Machine-learning estimates, not calculations

| Crystal | Theory | Remark | Result |
|---|---|---|---|
| PtSe2(0001) (P-3m1)/LuPd(111) (Pm-3m) | ML-estimated r2SCAN+rVV10 | - | work of separation per unit area 1.88 J m-2 |
| SmRh(110) (Pm-3m)/TiO2(100) (P42/mnm) | ML-estimated r2SCAN+rVV10 | this method failed a lab check: work of separation | work of separation per unit area 1.78 J m-2 |
| Ni3Sn4(001) (C2/m)/Fe3O4(111) (Fd-3m) | ML-estimated r2SCAN+rVV10 | - | work of separation per unit area 2.29 J m-2 |
| CuMnAs(100) (P4/nmm)/ScNiBi(100) (F-43m) | ML-estimated r2SCAN+rVV10 | this method failed a lab check: work of separation | work of separation per unit area 1.93 J m-2 |
| Fd-3m ZrW2(111) on P-3m1 SrMg2Bi2(0001) | ML-estimated r2SCAN+rVV10 | this method failed a lab check: work of separation | work of separation per unit area 2.68 J m-2 |
| Al-terminated AlB2(0001) with a Sb(0001) overlayer | ML-estimated r2SCAN+rVV10 | this method has passed no lab check, and failed one on pairs that react | interface separation energy 0.58 J m-2 |
| PdP2O6(010) (Pmna)/AuBr(001) (P42/ncm) | ML-estimated r2SCAN+rVV10 | - | work of separation per unit area 0.21 J m-2 |
| I4/mmm In(110) on Fm-3m CaF2(111) | ML-estimated r2SCAN+rVV10 | this method failed a lab check: work of separation | work of separation per unit area 0.27 J m-2 |
| YIr2(111) (Fd-3m)/YAg(111) (Pm-3m) | ML-estimated r2SCAN+rVV10 | - | work of separation per unit area 4.32 J m-2 |
| Fe(100) (Im-3m)/FePt(001) (P4/mmm) | ML-estimated r2SCAN+rVV10 | - | work of separation per unit area 4.44 J m-2 |
| La2BiO2(103) (I4/mmm)/CuBSe2(101) (I-42d) | ML-estimated r2SCAN+rVV10 | this method failed a lab check: work of separation | work of separation per unit area 0.98 J m-2 |
| TbHg(100) (Pm-3m)/Pt(111) (Fm-3m) | ML-estimated r2SCAN+rVV10 | - | work of separation per unit area 4.76 J m-2 |
| Cu2SnTe3(010) (Imm2)/Nb3B2(100) (P4/mbm) | ML-estimated r2SCAN+rVV10 | - | work of separation per unit area 2.9 J m-2 |
| RhSi(110) (P213)/Mo2B(101) (I4/mcm) | ML-estimated r2SCAN+rVV10 | - | work of separation per unit area 4.57 J m-2 |
| NiB(010) (Cmcm)/Ni3Sn4(001) (C2/m) | ML-estimated r2SCAN+rVV10 | - | work of separation per unit area 2.67 J m-2 |
| Co(100) (Fm-3m)/Pt3Ge2(001) (Pnma) | ML-estimated r2SCAN+rVV10 | - | work of separation per unit area 2.82 J m-2 |